formula  space group  system  theory  result
Ti₂CoN  P6₃/mmc  (101̄0) surface plane  ML-RPBE  adsorption energy of CO by RPBE -1.6 eV
Sc₅As₄N  R3̄m  (011̄2) surface plane  an ML model of the study of adsorption in HSE06+D4 (starting from r²SCAN's structures)  adsorption energy of CO by HSE06+D4 -1.0 eV
Ti₂₄N₃₁  C2/m  (131̄) surface plane  an ML model of the study of adsorption in HSE06+D4 (starting from r²SCAN's structures)  adsorption energy of N by HSE06+D4 0.7 eV
Mg₇Zn₂As₂  C2/m  (111̄) surface plane  ML-r2SCAN  adsorption energy of Cl by r2SCAN -2.3 eV